Machine-learning estimates, not calculations

formula & theory & remark & work of separation [J/m²] \\
\hline
Pnnm NiSb2(010) on R-3m RbTbSe2(10-14) & ML-r2SCAN+rVV10 & this method failed a lab check: work of separation & 0.4 \\
tetragonal FePd(101)/tetragonal YSi$_{2}$(101) interface & ML-r2SCAN+rVV10 & - & 2.91 \\
film of Sb(0001) on Na$_{2}$O(111) & ML-r2SCAN+rVV10 & this method failed a lab check: a work of adhesion's change between two substrates & 0.34 \\
trigonal Ta$_{2}$C(01-11)/t-HfO$_{2}$(101) interface & ML-r2SCAN+rVV10 & this method failed a lab check: work of separation & 1.83 \\